Rough figures, taken from calculations and perturbed at random.

The 3D migration energy Em (upper bound) obtained with approximate r2SCAN for interstitial Ru diffusion in 4H-silicon carbide (P6_3mc, hexagonal, charge state 0) is 2.5 eV.
Turning to interstitial Ga diffusion in hexagonal lanthana (P-3m1, trigonal, charge state +3) (remark: The lowest form's or the saddle's largest moves, in the smaller cell and then in HSE06, add up to over 0.8 Å, so HSE06's value is less sure), the approximate r2SCAN 3D migration energy Em (upper bound) amounts to about 2.1 eV.
Going by approximate r2SCAN, the (0 1 0) in-plane migration barrier (upper bound) for interstitial Cr diffusion in polar orthorhombic hafnia (Pca2_1, orthorhombic, charge state +3, unpaired electrons: 3) should be about 3.48 eV.
The approximate r2SCAN 3D migration energy Em (upper bound) for interstitial Pd diffusion in wurtzite aluminum nitride (P6_3mc, hexagonal, charge state 0) is 1.72 eV.
